Surrogate-model predictions

1. ZnS (F-43m), Hf migration by the interstitial mechanism, zinc-blende, charge +4: surrogate DFT (r2SCAN) migration barrier 1.86 eV
2. monoclinic HfO2 (P21/c), Se on O's site next to Si on Hf's site: ML-predicted hybrid DFT (HSE06) (remark: shallow levels aren't counted) ε(2+/0) − Ev 1.97 eV